Estimated by a model fitted to DFT

Q: What does ML-predicted r2SCAN give for diffusion of the H_Si-V_Si complex in silicon carbide (F-43m, No. 216) (3C, 1- charge state)?
A: The migration barrier is 4.56 eV.